Estimates for ideal, clean interfaces

crystal	theory	remark	interfacial work of separation [J/m^2]
NbIr<sub>3</sub>(100) on a Dy(10-10) substrate	ML-estimated r2SCAN+rVV10	-	4.69
Ti<sub>2</sub>GaC(0001) on a SnO<sub>2</sub>(100) substrate	ML-estimated r2SCAN+rVV10	this method failed a lab check: work of separation	5.29
BaMgF<sub>4</sub>(010) on a K<sub>2</sub>S<sub>3</sub>(100) substrate	ML-estimated r2SCAN+rVV10	-	0.37
ThRh<sub>3</sub>(100) on a SrTe(100) substrate	ML-estimated r2SCAN+rVV10	this method failed a lab check: work of separation	1.75
I4/mmm BaO2(110) on F-43m CdSe(111)A	ML-estimated r2SCAN+rVV10	-	0.5
NbO(110) on a PtGe<sub>2</sub>(101) substrate	ML-estimated r2SCAN+rVV10	-	1.93
Ir(001) coating on molybdenum disilicide-structured WSi<sub>2</sub>(001)	ML-estimated r2SCAN+rVV10	this method has passed no lab check, and failed one on pairs that react	5.39
Cr(100) on a Nb<sub>2</sub>Se<sub>9</sub>(010) substrate	ML-estimated r2SCAN+rVV10	this method failed a lab check: work of separation	2.69